Machine-learning estimates, not calculations

{"formula": "tetragonal Sr3Ti2O7(001) deposited on wurtzite-stannite Cu2CdSiSe4(010)", "xc": "ML-r2SCAN+rVV10", "work of separation [J/m²]": 0.4}
{"formula": "cubic NbO(100) deposited on cubic CdS(110)", "xc": "ML-r2SCAN+rVV10", "remark": "this method failed a lab check: work of separation", "work of separation [J/m²]": 2}